# Learned estimates of DFT results for materials that may not exist (not first-principles results)

With ML-r2SCAN+U, we obtain for Zn2TeSe3 [C2/c] (at 300 K) a median group speed of heat-conducting phonon modes of 1.7 km/s. With ML-r2SCAN+rVV10, we obtain for monoclinic Ca2HgO2Cl2 [#12] (300 K) a median group speed of heat-conducting phonon modes of 2.0 km/s. With ML-r2SCAN+U, we obtain for monoclinic TlFe4CuF12 [#14] (300 K) a median group speed of heat-conducting phonon modes of 1.8 km/s. Calculations on tetragonal HInS2 [#115] (300 K) with ML-DFT-r2SCAN yield a median group speed of heat-conducting phonon modes of 2.2 km/s. Calculations on orthorhombic Ca2SnO4 [#55] (300 K) with ML-DFT-r2SCAN yield a median group speed of heat-conducting phonon modes of 3.6 km/s. Calculations on PbFe2(AsO4)2 [P1] (at 300 K) with ML-r2SCAN+U yield a median group speed of heat-conducting phonon modes of 2.1 km/s. Calculations on monoclinic SrPt2P3 [#14] (300 K) with ML-DFT-r2SCAN yield a median group speed of heat-conducting phonon modes of 1.9 km/s. Calculations on rhombohedral CdAlSbSe [#160] (300 K) with ML-r2SCAN+rVV10 yield a median group speed of heat-conducting phonon modes of 2.0 km/s. Calculations on monoclinic TlIn3Sb4S12 [#4] (300 K) with ML-r2SCAN+rVV10 yield a median group speed of heat-conducting phonon modes of 1.5 km/s. With ML-DFT-r2SCAN, we obtain for Zn2GeSiAs4 [I-4] (at 300 K) a median group speed of heat-conducting phonon modes of 2.6 km/s. With ML-r2SCAN+rVV10, we obtain for Ce3InSe2S4 [P21/c] (at 300 K) a median group speed of heat-conducting phonon modes of 2.0 km/s. With ML-DFT-r2SCAN, we obtain for orthorhombic RaUO4 [#57] (300 K) a median group speed of heat-conducting phonon modes of 2.0 km/s. With ML-r2SCAN+rVV10, we obtain for Rb2LiNpI4Cl7 [P1] (at 300 K) a median group speed of heat-conducting phonon modes of 1.2 km/s. Calculations on tetragonal MnFeAlO4 [#91] (300 K) with ML-r2SCAN+U yield a median group speed of heat-conducting phonon modes of 4.2 km/s. With ML-DFT-r2SCAN, we obtain for hexagonal La3US6Cl3 [#176] (300 K) a median group speed of heat-conducting phonon modes of 2.0 km/s. With ML-DFT-r2SCAN, we obtain for hexagonal Gd3UO6Cl3 [#176] (300 K) a median group speed of heat-conducting phonon modes of 2.2 km/s.